Approximate values from a learned model (not calculations).

Within ML-DFT (r2SCAN), glassy Si$_{0.81}$Ca$_{0.19}$O$_{0.54}$N$_{0.85}$ (remark: a learned potential made the glass) is found to have a static dielectric constant ε$_0$ of 8.8.